# Approximate values from a learned model for known or invented materials (not first-principles results)

With ML-DD-RSH-CAM, we obtain for a Br-on-Se substitution (Br_Se) in triclinic RuMo₂Se₄ (No. 2) (remark: further charges may be stable) an ε(+1/0) − E_v of 0.83 eV. Calculations on F vacancy in Ba2Mg3F10 (C2/m) with ML-DD-RSH-CAM (remark: further charges may be stable) yield an ε(+1/0) − E_v of 8.88 eV. Calculations on Nb on Al's site in Al4TiO8 (C2/m) with ML-HSE06 hybrid DFT (remark: further charges may be stable) yield an ε(+1/0) − E_v of 3.63 eV. Calculations on an O vacancy (V_O) in monoclinic Bi₁₂In₁₉IrO₄₈ (No. 12) with ML-HSE06 hybrid DFT (remark: further charges may be stable) yield an ε(+1/0) − E_v of 1.39 eV. With ML-HSE06 hybrid DFT, we obtain for a Sr-on-Sc substitution (Sr_Sc) in rhombohedral Li₂ScIO₆ (No. 146) (remark: further charges may be stable) an ε(+1/0) − E_v of 0.57 eV. Calculations on the O self-interstitial (Oᵢ) in triclinic LiPr(SeO₄)₂ (No. 2) with ML-HSE06 hybrid DFT (remark: further charges may be stable; 4f levels left out) yield an ε(+1/0) − E_v of 2.27 eV. With ML-HSE06 hybrid DFT, we obtain for the Be self-interstitial (Beᵢ) in tetragonal Na₂BeSnS₄ (No. 111) (remark: further charges may be stable) an ε(+1/0) − E_v of 1.97 eV. With ML-HSE06 hybrid DFT, we obtain for Ti on Al's site in La3AlO6 (Cmc21) (remark: further charges may be stable) an ε(+1/0) − E_v of 4.32 eV. With ML-r2SCAN with HSE06 band edges, we obtain for an In-on-Sn substitution (In_Sn) in rhombohedral SnGe₄O(AsO₄)₆ (No. 148) (remark: further charges may be stable) an ε(+1/0) − E_v of 0.66 eV. Calculations on a H interstitial (Hᵢ) in monoclinic vanadium trifluoride oxide (No. 14) with ML-r2SCAN+rVV10 with HSE06 band edges (remark: further charges may be stable) yield an ε(+1/0) − E_v of 3.47 eV. With ML-DD-RSH-CAM, we obtain for a N-on-S substitution (N_S) in hexagonal gallium monosulfide (No. 194) (remark: further charges may be stable) an ε(+1/0) − E_v of 0.42 eV. Calculations on a P-on-Si substitution (P_Si) in tetragonal sodium tetrasilicate (No. 113) with ML-HSE06 hybrid DFT (remark: further charges may be stable) yield an ε(+1/0) − E_v of 5.15 eV. Calculations on a Cr-on-Ga substitution (Cr_Ga) in tetragonal CuHg₂GaS₄ (No. 82) with ML-r2SCAN with HSE06 band edges (remark: further charges may be stable) yield an ε(+1/0) − E_v of 0.66 eV. With ML-r2SCAN with HSE06 band edges, we obtain for a Cl-on-O substitution (Cl_O) in tetragonal lithium calcium germanate (No. 121) (remark: further charges may be stable) an ε(+1/0) − E_v of 4.67 eV. Calculations on a C-on-O substitution (C_O) in yavapaiite-type BaMo(PO₄)₂ with ML-HSE06 hybrid DFT (remark: further charges may be stable) yield an ε(+1/0) − E_v of 1.48 eV. Calculations on a Cl-on-O substitution (Cl_O) in orthorhombic calcium ethanedioate (No. 53) with ML-r2SCAN with HSE06 band edges (remark: further charges may be stable) yield an ε(+1/0) − E_v of 2.69 eV. With ML-DD-RSH-CAM, we obtain for a H interstitial (Hᵢ) in monoclinic YSc₃Se₆ (No. 11) (remark: further charges may be stable) an ε(+1/0) − E_v of 1.19 eV. With ML-HSE06 hybrid DFT, we obtain for a Cl-on-O substitution (Cl_O) in monoclinic palladous nitrate (No. 14) (remark: further charges may be stable) an ε(+1/0) − E_v of 0.80 eV. Calculations on As on In's site in InGa3As4 (Pmn21) with ML-HSE06 hybrid DFT (remark: further charges may be stable) yield an ε(+1/0) − E_v of 0.67 eV. With ML-r2SCAN with HSE06 band edges, we obtain for a Cl-on-O substitution (Cl_O) in orthorhombic scandium orthoaluminate (No. 62) (remark: further charges may be stable) an ε(+1/0) − E_v of 5.85 eV. Calculations on a Nb-on-Zr substitution (Nb_Zr) in cubic Sr₆ZrO₈ (No. 225) with ML-HSE06 hybrid DFT (remark: further charges may be stable) yield an ε(+1/0) − E_v of 4.39 eV. Calculations on a Sn-on-In substitution (Sn_In) in rhombohedral copper indium oxide (No. 166) with ML-r2SCAN with HSE06 band edges (remark: further charges may be stable) yield an ε(+1/0) − E_v of 1.60 eV. Calculations on a Sn-on-In substitution (Sn_In) in orthorhombic BaIn₂Se₄ (No. 70) with ML-r2SCAN+rVV10 with HSE06 band edges (remark: further charges may be stable) yield an ε(+1/0) − E_v of 1.97 eV. With ML-HSE06 hybrid DFT, we obtain for an O vacancy (V_O) in trigonal Ba₈Bi₁₅AsO₄₈ (No. 149) (remark: further charges may be stable) an ε(+1/0) − E_v of 1.90 eV. With ML-HSE06 hybrid DFT, we obtain for Tb on Zn's site in ZnSe (P63mc) (remark: further charges may be stable; 4f levels left out) an ε(+1/0) − E_v of 2.47 eV. Calculations on Al on Ge's site in Al4GeO7 (Pmn21) with ML-DD-RSH-CAM (remark: further charges may be stable) yield an ε(+1/0) − E_v of 4.54 eV. With ML-HSE06 hybrid DFT, we obtain for an As-on-S substitution (As_S) in monoclinic Sr₂O₂S₆ (No. 6) (remark: further charges may be stable) an ε(+1/0) − E_v of 0.79 eV. With ML-HSE06 hybrid DFT, we obtain for N on the As site (N_As) in cubic Al₄As₃N (No. 215) (remark: further charges may be stable) an ε(+1/0) − E_v of 0.01 eV. With ML-HSE06 hybrid DFT, we obtain for a S-on-N substitution (S_N) in orthorhombic Ba₂VN₃ (No. 64) (remark: further charges may be stable) an ε(+1/0) − E_v of 1.92 eV. Calculations on a N-on-Se substitution (N_Se) in monoclinic Ca₂Y₂In₃SbSe₁₀ (No. 12) with ML-HSE06 hybrid DFT (remark: further charges may be stable) yield an ε(+1/0) − E_v of 0.05 eV. Calculations on a Ti-on-Zr substitution (Ti_Zr) in monoclinic zirconium(IV) oxide (No. 14) with ML-PBE0 (remark: further charges may be stable) yield an ε(+1/0) − E_v of 0.64 eV. Calculations on interstitial O in As2O5 (P21/m) with ML-r2SCAN+rVV10 with HSE06 band edges (remark: further charges may be stable) yield an ε(+1/0) − E_v of 1.84 eV.